Rough figures, taken from calculations and perturbed at random

| compound | symmetry | system | functional | remark | result |
|---|---|---|---|---|---|
| ZrSiO4 | I41/amd | H atom at an interstitial site | approximate HSE06 | - | +1/-1 ionization level above the VBM 4.09 eV |
| β-Ga2O3 | C2/m | single Mg atom replacing Ga immediately neighbouring substitutional In on the Ga site | approximate HSE06 | - | transition level above valence band (+1/0) 0.8 eV |
| monoclinic ZrO2 | P21/c | complex of substitutional Ge on the Zr site and the V_O defect at nearest-neighbour separation | approximate HSE06 | - | -1/-2 level relative to the VBM 4.45 eV |
| molybdenite (MoS2) | P63/mmc | vacant Mo site with a vacant Mo site as its nearest neighbour | approximate HSE06 | v_Mo–v_Mo(-1) can rearrange into a lower defect; v_Mo–v_Mo can rearrange into a lower defect; the host may rearrange around v_Mo–v_Mo(-1) | transition level for -1/-2 relative to the VBM 0.96 eV |
| α-GaN | - | Cd on Ga's site next to Li on Ga's site | approximate HSE06 | - | transition level for -2/-3 relative to the VBM 1.63 eV |
| wurtzite AlN | P63mc | Hf_Al substitution next to substitutional Y on the Al sublattice | approximate HSE06 | - | transition level above valence band (0/-1) 5.17 eV |
| diamond cubic Si | Fd-3m | Zn replacing a Si atom | approximate HSE06 | - | ε(-1/-2) referenced to the valence band edge 0.78 eV |
| monoclinic HfO2 | - | Si on Hf's site next to W on Hf's site | approximate HSE06 | some electrons of Si_Hf–W_Hf(-3) may be the host's own | transition level above valence band (-3/-4) 6.11 eV |
| α-Al2O3 | - | Ge at an Al site next to a V_O vacancy | approximate HSE06 | Ge_Al–v_O can rearrange into a lower defect | transition level above valence band (+3/+1) 2.31 eV |
| β-Si3N4 | - | single O interstitial in the first coordination shell of Hf substituting for Si | approximate HSE06 | - | (0/-2) level measured from the valence band maximum 2.45 eV |
| hexagonal La2O3 | - | N on O's site next to Si on La's site | approximate HSE06 | - | ε(+2/0) above the valence band maximum 2.18 eV |
| α-quartz SiO2 | - | Ga on Si's site next to Zr on Si's site | approximate HSE06 | - | transition level above valence band (0/-1) 1.73 eV |
| bixbyite Sc2O3 | - | nearest-neighbour configuration of a single O vacancy and Al occupying one Sc site | approximate HSE06 | - | transition level above valence band (+2/+1) 3.58 eV |
| bulk 2H-WS2 | - | O_S substitutional defect next to a vacancy left by a missing W atom | approximate HSE06 | - | 0/-1 charge-state transition energy above the VBM -0.19 eV |
| zinc-blende GaP | - | O on P's site next to a vacancy of P | approximate HSE06 | O_P–v_P(-1) can rearrange into a lower defect; the host may rearrange around O_P–v_P(-1); O_P–v_P(-2) can rearrange into a lower defect; O_P–v_P can rearrange into a lower defect | transition level above valence band (-1/-2) 1.95 eV |
| zinc-blende CdTe | - | Cl atom occupying a Te site paired with a H interstitial | approximate HSE06 | - | position of the +2/0 level above the VBM 0.38 eV |